Predictions of a model fitted to DFT for real and hypothetical materials (not simulated directly):

Calculations on SiRh4 (I4/m) with ML-r2SCAN+rVV10 yield a predicted Eg of 0.00 eV. Calculations on monolayer ZrS₂ on a Mo (100) electrode with ML-r2SCAN+rVV10 with HSE06 band edges (remark: this method failed a lab check) yield an n-SBH of 0.57 eV. With an ML model of a dielectric-dependent hybrid+SOC, we obtain for a β-AlGaO₃/β-Al₀.₇₅In₀.₂₅GaO₃ heterostructure, pseudomorphic on β-Al₀.₇₅Ga₁.₂₅O₃(2̄01) (remark: this method failed a lab check) an electron barrier from β-AlGaO₃ into β-Al₀.₇₅In₀.₂₅GaO₃ of -0.37 eV. With ML-r2SCAN, we obtain for Al15Cu48Ni6AgPd2 (P4/mmm) a Drude plasma frequency of 5.74 eV. With ML-r2SCAN, we obtain for the (100) surface of HfCuSiP (P4/nmm) a work function φ of 4.56 eV. Calculations on Pt (111)/Ta₃S₂ (010) with ML-r2SCAN+rVV10 (remark: this method failed a lab check) yield a work of separation per unit area of 1.32 J m-2. With ML-r2SCAN+rVV10, we obtain for K (100)/InBi (001) (remark: this method failed a lab check) a work of separation per unit area of 0.76 J m-2. Calculations on As on O's site in Au3FeO6 (P-1) with ML-HSE06 (remark: further charges may be stable) yield a trap level Et − Ev (0/+) of 1.06 eV. Calculations on a neutral O vacancy defect in YCo₂Al₃Pt₂O₁₂ (I4₁/acd, No. 142) (O-rich) with ML-r2SCAN+U yield a ΔEf of 3.51 eV. Calculations on a Hg₀.₁₂₅Cd₀.₈₇₅S/InAs heterostructure, pseudomorphic on GaSb(001) with ML-HSE06+SOC (remark: this method failed a lab check) yield an electron barrier from Hg₀.₁₂₅Cd₀.₈₇₅S into InAs of -0.28 eV. With ML-r2SCAN+rVV10, we obtain for R-3m AgScO2(0001) on Fm-3m HfC(100) (remark: this method failed a lab check) a work of separation per unit area of 1.58 J m-2. With ML-r2SCAN, we obtain for Mg₂Al₆Re₆Ni₃ (P6₃/mmc, No. 194) a formation enthalpy of -0.27 eV atom⁻¹. Calculations on SrCaMgGeSiO₇ (P2₁, No. 4) with ML-r2SCAN+rVV10 yield a bulk modulus K of 92 GPa. Calculations on Mg₄TlCu₂Ni₂Sn₄Sb₃ (Cmcm, No. 63) with ML-r2SCAN+rVV10 yield a Drude plasma frequency of 3.94 eV. With ML-r2SCAN, we obtain for TaNi₆Pd (P4/mmm, No. 123) a bulk modulus K of 222 GPa. Calculations on O vacancy in LaBS3O12 (C2/c) with ML-DD-RSH-CAM (remark: further charges may be stable) yield a trap level Et − Ev (0/+) of 3.64 eV.